amorphous Hf₀.₃₄Zr₀.₀₈Si₀.₅₈
functional: ML-r2SCAN
remark: a learned potential made the glass; the modulus is about 15% above a fully relaxed glass's
Young's modulus of elasticity: 142 GPa

amorphous Si-N-H (32 at.% N and 17 at.% H, balance Si, mass density 2.178 g cm⁻³)
functional: ML-r²SCAN+rVV10
remark: a learned potential made the glass
Young's modulus of elasticity: 107 GPa